Predictions of a model fitted to DFT for materials that may not exist (not first-principles results).

With ML-RPBE, we obtain for a (11-28) slab of LaAuAl (P63/mmc, #194) an O adsorption energy (RPBE) of -2.34 eV.
Calculations on a (100) slab of Nb3NiMoPd2 (P-42m, #111) with ML-RPBE yield a Cl adsorption energy (RPBE) of -2.04 eV.